Estimates for ideal, clean interfaces

estimated r²SCAN+rVV10 run on Au(001) deposited on RhSi(110) (remark: this method has passed no lab check, and failed one on pairs that react) finished: interface separation energy = 2.54 J/m²
estimated r²SCAN+rVV10 run on orthorhombic Ag3AsS4(010) on top of GaSe(0001) (P6_3/mmc) finished: work of separation per unit area = 0.28 J/m²
estimated r²SCAN+rVV10 run on orthorhombic Ca2Ge(001) on top of tetragonal SrO2(001) finished: work of separation per unit area = 1.45 J/m²
estimated r²SCAN+rVV10 run on Pm-3m ErMg(100) on Pm-3m NdCd(110) finished: work of separation per unit area = 2.04 J/m²
estimated r²SCAN+rVV10 run on I4/mmm Rb2CaH4(001) on P4/nmm PrOCl(001) finished: work of separation per unit area = 0.17 J/m²
estimated r²SCAN+rVV10 run on tetragonal TiAlN2(001) [rock salt (100)] on top of trigonal SrSb2O6(10-12) (remark: this method failed a lab check: work of separation) finished: work of separation per unit area = 2.12 J/m²
estimated r²SCAN+rVV10 run on cubic Nb3Al2C(100) on top of cubic LaTe(100) finished: work of separation per unit area = 1.7 J/m²
estimated r²SCAN+rVV10 run on cubic Ag(111) on top of tetragonal TeO2(101) (remark: this method failed a lab check: work of separation) finished: work of separation per unit area = 0.68 J/m²